Machine-learning estimates for possibly hypothetical materials (not calculations).

YNi2Si (space group Pnma) was studied in ML-r2SCAN, where its elastic modulus (E) equals 152 GPa.
Within ML-r2SCAN, AuRhFe9V7Ta6 (space group I4mm) is found to have an elastic modulus (E) of 204 GPa.
Al3Au2NiZrSc2 (space group Amm2) was studied in ML-r2SCAN, where its elastic modulus (E) equals 144 GPa.
AlMg5Ge (space group P4/mmm) was studied in ML-r2SCAN, where its elastic modulus (E) equals 70 GPa.
In2Cu5N7 (space group C2) was studied in ML-r2SCAN, where its elastic modulus (E) equals 108 GPa.
HfPbO4 (space group Cmc2_1) was studied in ML-r2SCAN, where its elastic modulus (E) equals 169 GPa.
Sc6C2Se3O (space group C2/m) was studied in ML-r2SCAN, where its elastic modulus (E) equals 208 GPa.
Within ML-r2SCAN, Ca8Y2Pd9 (space group Pmc21) is found to have an elastic modulus (E) of 59 GPa.
Within ML-r²SCAN+rVV10, Pd8Sn7Al2Hf8La (space group Amm2) is found to have an elastic modulus (E) of 155 GPa.
ZnAg2Sr (space group P4/mmm) was studied in ML-r2SCAN, where its elastic modulus (E) equals 47.9 GPa.
Within ML-r2SCAN, Zn7Ca6 (space group R-3m) is found to have an elastic modulus (E) of 57 GPa.
AlNbSmGe (space group Cmcm) was studied in ML-r2SCAN, where its elastic modulus (E) equals 151 GPa.
Within ML-r2SCAN, Ti3RbGe2O2 (space group R-3m) is found to have an elastic modulus (E) of 115 GPa.
Within ML-r2SCAN, Ta2P (space group Pnnm) is found to have an elastic modulus (E) of 308 GPa.
Ir2Al2Ba3O12 (space group Pn-3m) was studied in ML-r2SCAN, where its elastic modulus (E) equals 251 GPa.
Within ML-r2SCAN, Al2SnNi (space group Fm-3m) is found to have an elastic modulus (E) of 65 GPa.
Within ML-r2SCAN, Co2MnRe (space group Ama2) is found to have an elastic modulus (E) of 297 GPa.
PdCu (space group Fd-3m) was studied in ML-r2SCAN, where its elastic modulus (E) equals 148 GPa.
Within ML-r2SCAN, AlRuCe2 (space group Fm-3m) is found to have an elastic modulus (E) of 68 GPa.
Within ML-r²SCAN+rVV10, Bi2BeRa2 (space group Pbcm) is found to have an elastic modulus (E) of 39.6 GPa.
K9Ca2La6Cd14Sb9Se16 (space group P-3m1) was studied in ML-r2SCAN, where its elastic modulus (E) equals 49.4 GPa.
Sn2LuO5F (space group Pnma) was studied in ML-r2SCAN, where its elastic modulus (E) equals 209 GPa.
In6Y2Se9S3 (space group Pnma) was studied in ML-r²SCAN+rVV10, where its elastic modulus (E) equals 61 GPa.
Cd2V2O7 (space group Fd-3m) was studied in ML-r2SCAN, where its elastic modulus (E) equals 227 GPa.